Estimates for ideal, clean interfaces

## film of cubic YB6(110) on fluorite ThO2(110)
ML-estimated r2SCAN+rVV10 results
remark: this method failed a lab check: work of separation
work of separation: 2.55 J/m²

## Imm2 Cu2SnTe3(010) on F-43m ZnS(110)
ML-estimated r2SCAN+rVV10 results
remark: this method failed a lab check: work of separation
work of separation: 0.23 J/m²

## film of trigonal CaCd2As2(0001) on cubic AlP(110)
ML-estimated r2SCAN+rVV10 results
work of separation: 0.77 J/m²

## film of cubic GaAs(110) on zircon-type CaCrO4(101)
ML-estimated r2SCAN+rVV10 results
work of separation: 0.61 J/m²

## film of L12 Ni3Si(111) on rhombohedral KPrO2(10-14)
ML-estimated r2SCAN+rVV10 results
remark: this method failed a lab check: work of separation
work of separation: 0.99 J/m²

## film of bcc Mo(110) on trigonal MgBr2(0001)
ML-estimated r2SCAN+rVV10 results
remark: this method failed a lab check: work of separation
work of separation: 0.34 J/m²

## P63/mmc BN(0001) on P-3c1 Mg4Ta2O9(0001)
ML-estimated r2SCAN+rVV10 results
work of separation: 0.53 J/m²

## film of cubic V3Sn(100) on tetragonal Zr3Te(100)
ML-estimated r2SCAN+rVV10 results
work of separation: 3.31 J/m²

## film of tetragonal Ti4O5(001) on bcc Nb(100)
ML-estimated r2SCAN+rVV10 results
work of separation: 3.03 J/m²

## film of L12 CuAu3(100) on cubic Rb2Se(111)
ML-estimated r2SCAN+rVV10 results
remark: this method failed a lab check: work of separation
work of separation: 0.66 J/m²

## film of hexagonal Ti5Si3(0001) on trigonal NiTe2(0001)
ML-estimated r2SCAN+rVV10 results
work of separation: 2.36 J/m²

## film of cubic KMgF3(100) on rhombohedral BaGeF6(01-12)
ML-estimated r2SCAN+rVV10 results
work of separation: 0.55 J/m²

## film of tetragonal NbPd3(001) on cubic Pd3Sn(100)
ML-estimated r2SCAN+rVV10 results
work of separation: 5.36 J/m²

## fluorite-type SrF2(110)/Rh(111) interface
ML-estimated r2SCAN+rVV10 results
remark: this method failed a lab check: a work of adhesion's change between two substrates
work of separation: 0.56 J/m²

## film of tetragonal YSi2(001) on perovskite YScO3(001)
ML-estimated r2SCAN+rVV10 results
remark: this method failed a lab check: work of separation
work of separation: 1.27 J/m²

## film of hexagonal SrIn2P2(0001) on cubic GeTe(111)
ML-estimated r2SCAN+rVV10 results
work of separation: 1.05 J/m²

## Sn(100) on B-ended Mo2B(001) (CuAl2 structure)
ML-estimated r2SCAN+rVV10 results
remark: this method has passed no lab check, and failed one on pairs that react
work of separation: 1.87 J/m²

## film of cubic ZrRu(110) on B27-TiB(210)
ML-estimated r2SCAN+rVV10 results
work of separation: 3.91 J/m²

## film of cubic TbHg(100) on WC-type ZrTe(10-10)
ML-estimated r2SCAN+rVV10 results
work of separation: 1.83 J/m²

## P6/mmm CoSn(10-10) on I-4 ZnGa2S4(100)
ML-estimated r2SCAN+rVV10 results
remark: this method failed a lab check: work of separation
work of separation: 1.11 J/m²

## film of rhombohedral Bi(01-12) on rhombohedral Sr3P2O8(0001)
ML-estimated r2SCAN+rVV10 results
remark: this method failed a lab check: work of separation
work of separation: 0.28 J/m²

## film of hexagonal Nd(0001) on orthorhombic ZrSi(111)
ML-estimated r2SCAN+rVV10 results
work of separation: 2.48 J/m²

## Pnma Ni2Si(101) on P63/mcm Zr5Al3C(10-10)
ML-estimated r2SCAN+rVV10 results
work of separation: 3.77 J/m²

## R-3m PtTe(0001) on P-3m1 CaI2(0001)
ML-estimated r2SCAN+rVV10 results
remark: this method failed a lab check: work of separation
work of separation: 0.22 J/m²